Output of a DFT surrogate for real and hypothetical materials (not simulated directly)

When a film of H-phase Ti2AlN(0001) on hexagonal SrPd5(11-21) is calculated with ML-r²SCAN+rVV10, the closest atomic contact across the interface is 2.45 Å.

We ran ML-r²SCAN+rVV10 shifted to the HSE06 gap on LaLuTe2S [No. 87] and found that its optical absorption coefficient for vertical transitions at a wavelength of 589 nm is 2.9 per μm.